Machine-learning estimates, not calculations

| Compound | Space group | System | Functional | Result |
|---|---|---|---|---|
| 4H-SiC | P63mc | Pd on C's site next to a vacancy of Si | ML-predicted HSE06 | complex binding energy (Pd_C[3+] + V_Si[0] -> (Pd_C-V_Si)[3+], energy released on pairing) 5.36 eV |
| monoclinic hafnium dioxide | - | complex of La substituting for Hf and F in an interstitial position | estimated HSE06 | complex binding energy (La_Hf[-] + F_i[-] -> (La_Hf-F_i)[2-], energy released on pairing) 0.43 eV |
| theta-aluminium oxide | - | complex of N substituting for O and Mn in an interstitial position | surrogate HSE06 | complex binding energy (N_O[-] + Mn_i[+] -> (N_O-Mn_i)[0], energy released on pairing) 1.37 eV |
| β-gallia | C2/m | complex of Li substituting for Ga and Mo substituting for Ga | ML-HSE06 | complex binding energy (Li_Ga[2-] + Mo_Ga[0] -> (Li_Ga-Mo_Ga)[2-], energy released on pairing) 0.11 eV |